ML-DFT (r2SCAN) gives AcBa2Pd8Zr in P-3 a shear modulus of 23.8 GPa. ML-DFT (r2SCAN) predicts that ErGeMnSn2 in Cmmm has a shear modulus of 41.2 GPa. ML-DFT (r2SCAN) predicts that AgHf4N2 in Cmcm has a shear modulus of 102 GPa. ML-r2SCAN+rVV10 predicts that Ta2TeSe8 in P-3 has a shear modulus of 15.7 GPa.